Machine-learning estimates, not calculations

At the ML-HSE06 level, a defect pair of a substitutional potassium impurity at the indium site and a substitutional tin impurity at the gallium site (KIn–SnGa) in monoclinic ZnGaInO<sub>4</sub> (space group P2/m, #10) (ordered alloy structure) shows a binding energy (positive if they attract) (Fermi level at the valence band's top) of -0.23 eV.
At the surrogate HSE06 level, a defect pair of a substitutional chlorine impurity at the sulfur site and a fluorine interstitial defect (Cl<sub>S</sub>–F<sub>i</sub>) in 2H-MoS<sub>2</sub> shows a binding energy (positive if they attract) (Fermi level at the valence band's top) of 0.73 eV.
According to ML-HSE06, Mg on Ga's site next to Sc on Ga's site in β-Ga2O3 (space group C2/m) has a binding energy (positive if they attract) (between neutral defects) of 0.06 eV.
At the ML-estimated HSE06 level, O on P's site next to interstitial Be in zinc-blende GaP (space group F-43m) shows a binding energy (positive if they attract) (between neutral defects) of 1.2 eV.
According to ML-estimated HSE06, a defect pair of a substitutional beryllium impurity at the aluminum site and a substitutional magnesium impurity at the aluminum site (BeAl–MgAl) in theta-Al<sub>2</sub>O<sub>3</sub> has a binding energy (positive if they attract) (between neutral defects) of 0.62 eV.
According to ML-estimated HSE06, a defect pair of a substitutional phosphorus impurity at the hafnium site and interstitial oxygen (P<sub>Hf</sub>–O<sub>i</sub>) in monoclinic HfO<sub>2</sub> (space group P2<sub>1</sub>/c, #14) has a binding energy (positive if they attract) (P_Hf(+1) + O_i(-2) → P_Hf–O_i(-1)) of 1.37 eV.
According to ML-HSE06, a defect pair of a substitutional molybdenum impurity at the boron site and a substitutional silicon impurity at the boron site (MoB–SiB) in h-BN has a binding energy (positive if they attract) (Mo_B(0) + Si_B(+1) → Mo_B–Si_B(+1)) of 0.62 eV.
At the ML-estimated HSE06 level, a defect pair of a substitutional beryllium impurity at the silicon site and a substitutional phosphorus impurity at the nitrogen site (BeSi–PN) in β-Si<sub>3</sub>N<sub>4</sub> shows a binding energy (positive if they attract) (Be_Si(0) + P_N(+2) + h⁺ → Be_Si–P_N(+3)) of 5.71 eV.
At the ML-predicted HSE06 level, a defect pair of a substitutional magnesium impurity at the zirconium site and a substitutional rhenium impurity at the hafnium site (MgZr–ReHf) in monoclinic ordered Hf<sub>0.5</sub>Zr<sub>0.5</sub>O<sub>2</sub> (space group Pc, #7) (ordered alloy structure) shows a binding energy (positive if they attract) (Mg_Zr(-2) + Re_Hf(+3) → Mg_Zr–Re_Hf(+1)) of 1.24 eV.
According to ML-HSE06, Al on Zr's site next to interstitial Mn in monoclinic ZrO2 (space group P21/c) has a binding energy (positive if they attract) (Al_Zr(-1) + Mn_i(+1) → Al_Zr–Mn_i(0)) of 1.14 eV.
At the surrogate HSE06 level, a defect pair of a substitutional nitrogen impurity at the carbon site and a substitutional scandium impurity at the carbon site (NC–ScC) in 4H-SiC shows a binding energy (positive if they attract) (N_C(+1) + Sc_C(+2) → N_C–Sc_C(+3)) of -0.32 eV.
At the ML-estimated HSE06 level, Ge on Al's site next to Re on Al's site in wurtzite AlN (space group P63mc) shows a binding energy (positive if they attract) (Ge_Al(-1) + Re_Al(-1) → Ge_Al–Re_Al(-2)) of 0.39 eV.
At the ML-estimated HSE06 level, Na on W's site next to P on W's site in 2H-WS2 (space group P63/mmc) shows a binding energy (positive if they attract) (Na_W(-1) + P_W(0) → Na_W–P_W(-1)) of 0.95 eV.
According to ML-estimated HSE06, a defect pair of a substitutional beryllium impurity at the aluminum site and an iron interstitial defect (Be<sub>Al</sub>–Fe<sub>i</sub>) in zinc-blende AlAs has a binding energy (positive if they attract) (Be_Al(-1) + Fe_i(+1) → Be_Al–Fe_i(0)) of 0.68 eV.
According to ML-estimated HSE06, C on As's site next to interstitial Mn in CuAu-I ordered InGaAs2 (space group P-4m2) (an ordered alloy) has a binding energy (positive if they attract) (Fermi level at mid-gap) of 0.97 eV.
At the ML-estimated HSE06 level, a defect pair of a substitutional phosphorus impurity at the arsenic site and a substitutional zinc impurity at the gallium site (PAs–ZnGa) in zinc-blende GaAs (space group F-43m, #216) shows a binding energy (positive if they attract) (P_As(0) + Zn_Ga(-1) → P_As–Zn_Ga(-1)) of 0.06 eV.